Surrogate-model predictions

m-HfO2, first-neighbour pair formed by S on the O sublattice and the Be_Hf substitutional defect | surrogate HSE06 (remark: shallow levels aren't counted) | transition level above valence band (0/-2): 2.8 eV